| Formula | Symmetry | Method | Result |
|---|---|---|---|
| Zr₃Mn₄Al₆Fe₃Ni₂ | Cm | ML-r²SCAN | transverse sound speed 3.52 km/s |
| YNi2Ge2 | I4/mmm | ML-r²SCAN | vibrational free energy (50 K) 30.7 meV/atom |